Estimates for ideal, clean interfaces

Within estimated r²SCAN+rVV10, BaHfN₂(001)/monoclinic HZO(001) [ferroelectric hafnia (100)] is found to have an ideal work of separation of 0.85 J/m². Within estimated r²SCAN+rVV10, lanthanum oxychloride (001)/lanthanum copper oxyselenide (102) is found to have an ideal work of separation of 0.59 J/m². silicon(100)/Ho₂O₂Se(0001) was studied in estimated r²SCAN+rVV10, where its ideal work of separation equals 1.21 J/m². Within estimated r²SCAN+rVV10, tantalum(100)/aluminum diboride (101̄2) is found to have an ideal work of separation of 4.26 J/m². manganese bismuth (101̄0)/Fe₃Al₂Si₄(010) was studied in estimated r²SCAN+rVV10, where its ideal work of separation equals 1.66 J/m². P-6m2 MoP(10-10) on R-3m RbDyS2(10-11) was studied in estimated r²SCAN+rVV10 (remark: this method failed a lab check: work of separation), where its ideal work of separation equals 0.66 J/m². Within estimated r²SCAN+rVV10, AlB2-type yttrium disilicide (112̄0)/hexagonal cadmium sulfide (0001)B (remark: this method failed a lab check: work of separation) is found to have an ideal work of separation of 1.18 J/m². Within estimated r²SCAN+rVV10, Fm-3m Ag(100) on I4mm BaSrTi2O6(110) [perovskite (100)] (remark: this method failed a lab check: work of separation) is found to have an ideal work of separation of 1.16 J/m². Pmc21 ScAlN2(110) [wurtzite (10-10)] on P3121 GaPO4(10-12) was studied in estimated r²SCAN+rVV10, where its ideal work of separation equals 2.06 J/m². Within estimated r²SCAN+rVV10, LiPb(112̄0)/LaRh₂(110) is found to have an ideal work of separation of 2 J/m². Within estimated r²SCAN+rVV10, a film of antimony(0001) on magnesium fluoride (110) (remark: this method failed a lab check: a work of adhesion's change between two substrates) is found to have an ideal work of separation of 0.25 J/m². nickel(II) sulfide (112̄0)/ZrRu(100) was studied in estimated r²SCAN+rVV10, where its ideal work of separation equals 3.65 J/m². Within estimated r²SCAN+rVV10, Ti₃InN(110)/zinc aluminate (110) (remark: this method failed a lab check: work of separation) is found to have an ideal work of separation of 3.02 J/m². cobalt disilicide (110)/PdCu₃(100) was studied in estimated r²SCAN+rVV10, where its ideal work of separation equals 3.46 J/m². platinum silicide (011)/potassium sulfate (100) was studied in estimated r²SCAN+rVV10 (remark: this method failed a lab check: work of separation), where its ideal work of separation equals 0.61 J/m². bismuth trifluoride (100)/Na₃OCl(100) was studied in estimated r²SCAN+rVV10, where its ideal work of separation equals 1.51 J/m². Within estimated r²SCAN+rVV10, HfW₂(111)/MgAl₂C₂(101̄1) (remark: this method failed a lab check: work of separation) is found to have an ideal work of separation of 2.79 J/m². Fm-3m BaS(100) on Pm-3m Na3OCl(110) was studied in estimated r²SCAN+rVV10, where its ideal work of separation equals 0.45 J/m². Within estimated r²SCAN+rVV10, nickel diantimonide (010)/platinum(100) is found to have an ideal work of separation of 2.93 J/m². Within estimated r²SCAN+rVV10, a film of barium(110) on sodium fluoride (001) (remark: this method failed a lab check: a work of adhesion's change between two substrates) is found to have an ideal work of separation of 0.23 J/m². Within estimated r²SCAN+rVV10, LaCd(110)/lanthanum fluorosulfide (101) (remark: this method failed a lab check: work of separation) is found to have an ideal work of separation of 1.21 J/m². tetragonal barium titanate (210)/NbRuSb(110) was studied in estimated r²SCAN+rVV10, where its ideal work of separation equals 1.75 J/m². strontium stannate (010)/barium tritelluride (001) was studied in estimated r²SCAN+rVV10, where its ideal work of separation equals 0.44 J/m². Fm-3m CsF(100) on Fm-3m LiF(100) was studied in estimated r²SCAN+rVV10, where its ideal work of separation equals 0.28 J/m². R-3m Sr2NI(0001) on R-3c Al6Ge5(11-20) was studied in estimated r²SCAN+rVV10, where its ideal work of separation equals 0.54 J/m². Within estimated r²SCAN+rVV10, a film of calcium(111) on niobium carbide (001) (remark: this method has passed no lab check, and failed one on pairs that react) is found to have an ideal work of separation of 1.88 J/m². Within estimated r²SCAN+rVV10, lutetium(101̄1)/calcium sulfate (001) (remark: this method failed a lab check: work of separation) is found to have an ideal work of separation of 0.94 J/m². bismuth(0001)/RbHoS₂(101̄4) was studied in estimated r²SCAN+rVV10 (remark: this method failed a lab check: work of separation), where its ideal work of separation equals 0.33 J/m². tantalum diantimonide (201̄)/Zr₂Ni(211) was studied in estimated r²SCAN+rVV10, where its ideal work of separation equals 2.68 J/m². a film of lead(001) on ruthenium dioxide (100) was studied in estimated r²SCAN+rVV10 (remark: this method has passed no lab check, and failed one on pairs that react), where its ideal work of separation equals 1.18 J/m². Within estimated r²SCAN+rVV10, a film of cerium(001) on potassium magnesium fluoride (110) (remark: this method failed a lab check: a work of adhesion's change between two substrates) is found to have an ideal work of separation of 0.94 J/m². Cmcm HfSi2(010) on Pnma SrCaSi(001) was studied in estimated r²SCAN+rVV10 (remark: this method failed a lab check: work of separation), where its ideal work of separation equals 1.67 J/m².